crystal, symmetry, case, functional, remark, result
MnScMoO4, Imma, "Mo on Sc's site, in the growth that favours it most", ML-r²SCAN with HSE06 band edges, further charges may be stable, energy of defect formation with the Fermi level at the gap centre 0.37 eV
CdZn4Te4S, #44, "zinc-site copper, growth conditions giving the lowest defect formation energy", ML-r²SCAN+rVV10 with HSE06 band edges, further charges may be stable, energy of defect formation with the Fermi level at the gap centre -0.09 eV
NaCS2, #15, vacant sulfur site, "an ML model of the study of a defect (r²SCAN, against HSE06's band edges)", further charges may be stable, defect formation enthalpy at mid-gap EF under the growth conditions most favourable to the defect 1.37 eV
Sb2Te2Se, #166, "selenium self-interstitial, growth conditions giving the lowest defect formation energy", ML-r²SCAN+rVV10 with HSE06 band edges, further charges may be stable, energy of defect formation with the Fermi level at the gap centre 1.71 eV
ZnP2S6, #15, "zinc-site dysprosium, growth conditions giving the lowest defect formation energy", ML-r²SCAN with HSE06 band edges, further charges may be stable, energy of defect formation with the Fermi level at the gap centre 1.76 eV
ordered Hg0.5Cd0.5Te, #115, barium at an interstitial site, "an ML model of the study of a defect (r²SCAN+rVV10, against HSE06's band edges)", further charges may be stable, defect formation enthalpy at mid-gap EF under the growth conditions most favourable to the defect 1.67 eV
ZnAlPS, R3m, N on S's site, "an ML model of the study of a defect (r²SCAN, against HSE06's band edges, with one trapped carrier's self-interaction removed)", further charges may be stable, defect formation enthalpy at mid-gap EF under the growth conditions most favourable to the defect 1.82 eV
Mg6ZrO8, Fm-3m, "interstitial Mg, in the growth that favours it most", ML-r²SCAN with HSE06 band edges, further charges may be stable, energy of defect formation with the Fermi level at the gap centre -2.04 eV
bytízite (Cu3SbSe3), -, "antimony-site carbon, growth conditions giving the lowest defect formation energy", ML-r²SCAN with HSE06 band edges, further charges may be stable, energy of defect formation with the Fermi level at the gap centre 2.70 eV
GaScO3, #73, "oxygen-site nitrogen, growth conditions giving the lowest defect formation energy", ML-r²SCAN with HSE06 band edges, further charges may be stable, energy of defect formation with the Fermi level at the gap centre 2.43 eV
AgSbSe, Pnma, interstitial H, "an ML model of the study of a defect (r²SCAN+rVV10, against HSE06's band edges)", further charges may be stable, defect formation enthalpy at mid-gap EF under the growth conditions most favourable to the defect 1.42 eV
Hg2BeTe3, #36, "beryllium-site titanium, growth conditions giving the lowest defect formation energy", ML-r²SCAN+rVV10 with HSE06 band edges, further charges may be stable, energy of defect formation with the Fermi level at the gap centre 0.98 eV
TiGe2O6, #15, "titanium-site vanadium, growth conditions giving the lowest defect formation energy", ML-r²SCAN with HSE06 band edges, further charges may be stable, energy of defect formation with the Fermi level at the gap centre 0.27 eV
Cu2HfS2Se, #12, "copper on the hafnium site, growth conditions giving the lowest defect formation energy", ML-r²SCAN with HSE06 band edges, further charges may be stable, energy of defect formation with the Fermi level at the gap centre 1.12 eV
MgHg2Te3, Cc, interstitial I, "an ML model of the study of a defect (r²SCAN+rVV10, against HSE06's band edges)", further charges may be stable, defect formation enthalpy at mid-gap EF under the growth conditions most favourable to the defect 2.04 eV
TaVO5, #14, "oxygen-site nitrogen, growth conditions giving the lowest defect formation energy", ML-r²SCAN with HSE06 band edges, further charges may be stable, energy of defect formation with the Fermi level at the gap centre 3.55 eV
Al7In3Ga4S21, #4, "vacant sulfur site, growth conditions giving the lowest defect formation energy", ML-r²SCAN+rVV10 with HSE06 band edges, further charges may be stable, energy of defect formation with the Fermi level at the gap centre 1.39 eV
CaSe, Fm-3m, "interstitial Ca, in the growth that favours it most", ML-r²SCAN with HSE06 band edges, further charges may be stable, energy of defect formation with the Fermi level at the gap centre 2.17 eV
CuAu2TaTe4, P-42m, interstitial H, "an ML model of the study of a defect (r²SCAN+rVV10, against HSE06's band edges)", further charges may be stable, defect formation enthalpy at mid-gap EF under the growth conditions most favourable to the defect 1.48 eV
BaSr3Ti4O12, #107, titanium-site manganese, "an ML model of the study of a defect (r²SCAN, against HSE06's band edges, with one trapped carrier's self-interaction removed)", further charges may be stable, defect formation enthalpy at mid-gap EF under the growth conditions most favourable to the defect 0.02 eV
NaGaO2, #15, "oxygen-site carbon, growth conditions giving the lowest defect formation energy", ML-r²SCAN with HSE06 band edges, further charges may be stable, energy of defect formation with the Fermi level at the gap centre 3.91 eV
MgNb2O6, #60, "oxygen-site fluorine, growth conditions giving the lowest defect formation energy", ML-r²SCAN with HSE06 band edges, further charges may be stable, energy of defect formation with the Fermi level at the gap centre -0.62 eV
HgTe, #154, "vacant tellurium site, growth conditions giving the lowest defect formation energy", ML-r²SCAN+rVV10 with HSE06 band edges, further charges may be stable, energy of defect formation with the Fermi level at the gap centre 0.92 eV
Ge2SiAs3, #12, "arsenic-site sulfur, growth conditions giving the lowest defect formation energy", ML-r²SCAN+rVV10 with HSE06 band edges, further charges may be stable, energy of defect formation with the Fermi level at the gap centre 1.14 eV
ordered GaAs0.5P0.5, #160, "arsenic-site oxygen, growth conditions giving the lowest defect formation energy", ML-r²SCAN with HSE06 band edges, further charges may be stable, energy of defect formation with the Fermi level at the gap centre 2.27 eV
Ag2CdSnSe2S2, #5, oxygen at an interstitial site, "an ML model of the study of a defect (r²SCAN+rVV10, against HSE06's band edges)", further charges may be stable, defect formation enthalpy at mid-gap EF under the growth conditions most favourable to the defect 1.83 eV
Sc2O3, P-3m1, "Cl on O's site, in the growth that favours it most", ML-r²SCAN with HSE06 band edges, further charges may be stable, energy of defect formation with the Fermi level at the gap centre 0.55 eV
ordered Cd0.25Zn0.75S, #215, "hydrogen at an interstitial site, growth conditions giving the lowest defect formation energy", ML-r²SCAN with HSE06 band edges, further charges may be stable, energy of defect formation with the Fermi level at the gap centre 1.68 eV
Sr2InSiP, #11, "vacant indium site, growth conditions giving the lowest defect formation energy", ML-r²SCAN+rVV10 with HSE06 band edges, further charges may be stable, energy of defect formation with the Fermi level at the gap centre 1.26 eV
Cu2MgSiS4, #31, "copper-site zinc, growth conditions giving the lowest defect formation energy", ML-r²SCAN with HSE06 band edges, further charges may be stable, energy of defect formation with the Fermi level at the gap centre 1.18 eV
Cu2ReO4, #2, "oxygen-site nitrogen, growth conditions giving the lowest defect formation energy", ML-r²SCAN with HSE06 band edges, further charges may be stable, energy of defect formation with the Fermi level at the gap centre 2.15 eV
FrNa2Cu3P2, R-3m, "V on Na's site, in the growth that favours it most", ML-r²SCAN+rVV10 with HSE06 band edges, further charges may be stable, energy of defect formation with the Fermi level at the gap centre 2.06 eV